Task: estimate the ML-r2SCAN+rVV10 with HSE06 band edges result for orthorhombic Sr2Si(001) grown on hexagonal GaN(11-20).
Answer: ΔEv (film relative to the substrate) 2.04 eV

Task: estimate the ML-r2SCAN+rVV10 with HSE06 band edges result for rhombohedral B(01-12) grown on rhombohedral RbPrSe2(0001) (remark: 4f levels left out).
Answer: ΔEv (film relative to the substrate) -0.80 eV

Q: What does ML-r2SCAN+rVV10 with HSE06 band edges give for cubic KMgF3(110) grown on c-BN(110)?
A: The ΔEv (film relative to the substrate) is -4.48 eV.

Q: What does ML-r2SCAN+rVV10 with HSE06 band edges give for trigonal Mg3Nb6O11(11-20) grown on cubic BeS(110)?
A: The ΔEv (film relative to the substrate) is 1.84 eV.

Q: What does ML-r2SCAN+rVV10 with HSE06 band edges give for R-3m Cs2O(0001) on P63mc InN(0001)A?
A: The ΔEv (film relative to the substrate) is 0.79 eV.

Q: What does ML-r2SCAN+rVV10 with HSE06 band edges give for hexagonal BaNiO3(11-20) grown on trigonal ZrSe2(0001), lattice match 2?
A: The ΔEv (film relative to the substrate) is -1.53 eV.

Task: estimate the ML-r2SCAN+rVV10 with HSE06 band edges result for cubic SrTe(100) grown on tetragonal ZnP2(001).
Answer: ΔEv (film relative to the substrate) -0.05 eV

Q: What does ML-r2SCAN+rVV10 with HSE06 band edges give for Fm-3m KF(100) on P63mc ZnO(11-20)?
A: The ΔEv (film relative to the substrate) is -3.21 eV.

Task: estimate the ML-r2SCAN+rVV10 with HSE06 band edges result for Fm-3m BaSe(100) on P-3m1 CaMg2As2(10-11).
Answer: ΔEv (film relative to the substrate) -1.32 eV

Q: What does ML-r2SCAN+rVV10 with HSE06 band edges give for tetragonal BaO2(110) grown on rhombohedral KDyS2(0001), lattice match 2 (remark: 4f levels left out)?
A: The ΔEv (film relative to the substrate) is -1.23 eV.

Task: estimate the ML-r2SCAN+rVV10 with HSE06 band edges result for Pnma P2O5(100) on P2/c NiWO4(010).
Answer: ΔEv (film relative to the substrate) -4.21 eV

Q: What does ML-r2SCAN+rVV10 with HSE06 band edges give for γ-AgI(110) grown on orthorhombic La2TiO5(001)?
A: The ΔEv (film relative to the substrate) is 1.31 eV.

Q: What does ML-r2SCAN+rVV10 with HSE06 band edges give for Immm Li2PdO2(001) on Fd-3m C(111)?
A: The ΔEv (film relative to the substrate) is -0.05 eV.

Task: estimate the ML-r2SCAN+rVV10 with HSE06 band edges result for Fm-3m ZrO2(111) on Cm AlGa3N4(010) [wurtzite (11-20)].
Answer: ΔEv (film relative to the substrate) -1.37 eV

Q: What does ML-r2SCAN+rVV10 with HSE06 band edges give for monoclinic Lu2SiO5(20-1) grown on cubic GaAs(110)?
A: The ΔEv (film relative to the substrate) is -3.31 eV.

Task: estimate the ML-r2SCAN+rVV10 with HSE06 band edges result for I-42d CuAlSe2(101) on R-3c Ga2O3(0001).
Answer: ΔEv (film relative to the substrate) 3.00 eV

Task: estimate the ML-r2SCAN+rVV10 with HSE06 band edges result for orthorhombic TlI(111) grown on monoclinic AlGa3N4(010) [wurtzite (11-20)].
Answer: ΔEv (film relative to the substrate) 0.63 eV

Q: What does ML-r2SCAN+rVV10 with HSE06 band edges give for ferroelectric orthorhombic ZrO2(100) grown on orthorhombic SrSnO3(010)?
A: The ΔEv (film relative to the substrate) is -0.20 eV.

Task: estimate the ML-r2SCAN+rVV10 with HSE06 band edges result for Fm-3m MgO(100) on Fm-3m Mg2Ge(111).
Answer: ΔEv (film relative to the substrate) -4.06 eV

Q: What does ML-r2SCAN+rVV10 with HSE06 band edges give for I-42d MgGeP2(100) on P63/mmc MoTe2(0001)?
A: The ΔEv (film relative to the substrate) is -0.17 eV.

Q: What does ML-r2SCAN+rVV10 with HSE06 band edges give for P4/nmm CaHCl(001) on P-3m1 BaMg2Bi2(10-11)?
A: The ΔEv (film relative to the substrate) is -4.31 eV.

Q: What does ML-r2SCAN+rVV10 with HSE06 band edges give for rhombohedral CrGeTe3(0001) grown on trigonal BaZnO2(10-10)?
A: The ΔEv (film relative to the substrate) is 0.92 eV.

Q: What does ML-r2SCAN+rVV10 with HSE06 band edges give for P-4m2 Si3Ge(112) [diamond structure (110)] on I-42d AgGaSe2(101)?
A: The ΔEv (film relative to the substrate) is 0.73 eV.

Task: estimate the ML-r2SCAN+rVV10 with HSE06 band edges result for cubic BeSe(110) grown on β-TeO3(01-12).
Answer: ΔEv (film relative to the substrate) 2.33 eV